# Predictions of a model fitted to DFT (not first-principles results)

1. largely disordered TaZn electrode on Al2O3: ML-r2SCAN (remark: a learned potential made the glass; this method failed a lab check) Φ_m,eff 3.90 eV
2. ordered Ge0.125Si0.875C (P-4m2, #115): ML-r2SCAN effective mass (holes) 0.72 m_e
3. Fe3CaO4 (21-30) (P6_3mc, #186): ML-r2SCAN surface energy γ 0.87 J/m2
4. Ag2ZnGeS4 (Pc, #7), V_Ag center, at the defect's most favorable μ limit: ML-r²SCAN with HSE06 band edges (remark: further charges may be stable) energy of defect formation with the Fermi level at the gap centre 0.19 eV
5. amorphous Hf72Na20Cr8 oxide: ML-r²SCAN+rVV10 (remark: a learned potential made the glass) Young's modulus E 118 GPa
6. ZrPd5Al4 (112) (P4/mmm, #123): ML-r2SCAN surface energy γ 1.61 J/m2
7. In0.5625Al0.4375As0.9375Sb0.0625/HgMgSe (31.25% Hg) heterojunction, strained to InP (110): ML-HSE06+SOC (remark: this method failed a lab check) conduction-band offset (second layer minus the first layer) -0.23 eV
8. Zn8Ti7MoN16 (P1, #1): ML-r2SCAN mean κ_lat at 300 K with no phonon–isotope scattering (r2SCAN phonon BTE) 13.8 W/m·K
9. amorphous SiO2/HfO2 interface modified by an oxide layer of 75 at.% Pm and 25 at.% Eu on a cation basis: ML-r2SCAN (remark: a learned potential made the glass; this method failed a lab check; the HfO2 is largely crystalline) threshold voltage shift ΔV_th -0.519 V
10. ZnTe/HgCdSe (31.25% Hg) heterojunction, strained to GaSb (110): ML-HSE06+SOC (remark: this method failed a lab check) valence-band offset (first layer minus the second layer) 0.53 eV
11. FeCuAs2O7 (P21/c): ML-HSE06 optical dielectric constant 3.63
12. ZrNbN2 (Pbcm): ML-r2SCAN K_0 285 GPa
13. cubic NiAl(110)/orthorhombic Nb3B4(011), coincidence cell 3: ML-r²SCAN+rVV10 (remark: this method failed a lab check) work per unit area to separate the interface into two free surfaces 3.71 J/m2
14. face-centered cubic Al(110)/tetragonal BaAl2Te4(100): ML-r²SCAN+rVV10 (remark: this method failed a lab check) work per unit area to separate the interface into two free surfaces 0.33 J/m2
15. Pr3Zn11 (Immm, #71): ML-r2SCAN intrinsic resistivity at 300 K 61 μΩ cm
16. In0.5625Al0.0625Ga0.375As/AlAs on GaSb(001): ML-HSE06+SOC (remark: this method failed a lab check) valence-band offset (first layer minus the second layer) 0.29 eV